Rough figures, taken from calculations and perturbed at random

formula & space group & case & method & remark & result \\
\hline
HfO2 & Pca21 & substitutional scandium on the hafnium sublattice & approximate HSE06 & - & transition level above valence band (0/-1) 0.26 eV \\
corundum (Al2O3) & - & substitutional F on the O site adjacent to a single N atom replacing O & approximate HSE06 & F_O–N_O(+4) may not be converged; the host may rearrange around F_O–N_O(+4); N_O(+4) may not be converged & equilibrium binding energy at the valence band's top -0.83 eV \\